Machine-learning estimates, not calculations

Formula, Theory, Remark, Ideal work of separation [J/m^2]
Ta2Ni(110) [I4/mcm] on ZrSiO4(110) [I4_1/amd], ML-predicted r2SCAN+rVV10, this method failed a lab check: work of separation, 2.08
V3Ge(110) [Pm-3n] on Cd(0001) [P6_3/mmc], ML-predicted r2SCAN+rVV10, -, 2.48
SiO2(001) [P4_12_12] on CaTe(100) [Fm-3m], ML-predicted r2SCAN+rVV10, -, 1.11
BiInO3(110) [Pna2_1] on Ba2OTe(001) [P4/nmm], ML-predicted r2SCAN+rVV10, -, 0.49
Pt2Ge3(100) [Pnma] on Rb2Te(110) [Fm-3m], ML-predicted r2SCAN+rVV10, this method failed a lab check: work of separation, 0.95
Cu(001) on CeO2(111) (fluorite structure), ML-predicted r2SCAN+rVV10, this method failed a lab check: a work of adhesion's change between two substrates, 1.46
KF(100) [Fm-3m] on Rb2TeCl6(100) [Fm-3m], ML-predicted r2SCAN+rVV10, -, 0.18
Ca(001) on AlN(11−20) (wurtzite type), ML-predicted r2SCAN+rVV10, this method failed its lab check, 1.67
Cu(110) [Fm-3m] on PdSe2(001) [Pbca], ML-predicted r2SCAN+rVV10, this method failed a lab check: work of separation, 1.41
W(110) [Pm-3n] on CuInSe2(110) [I-42d], ML-predicted r2SCAN+rVV10, this method failed a lab check: work of separation, 2.74
P6/mmm TiB2(0001) on I4/mmm Ba4As2O(101), ML-predicted r2SCAN+rVV10, this method failed a lab check: work of separation, 1.76
Rh(110) [Fm-3m] on Cu(111) [Fm-3m], ML-predicted r2SCAN+rVV10, -, 3.8
NdHg(100) [Pm-3m] on CrO2(110) [P4_2/mnm], ML-predicted r2SCAN+rVV10, -, 3.92
NiSb(10-10) [P6_3/mmc] on Y3Ge4(001) [Cmcm], ML-predicted r2SCAN+rVV10, -, 1.69
HfIr3(100) [Pm-3m] on KYS2(10-11) [R-3m], ML-predicted r2SCAN+rVV10, this method failed a lab check: work of separation, 1.66
Pm-3m MgAu(110) on P4/mmm NbIr(110), ML-predicted r2SCAN+rVV10, -, 3.02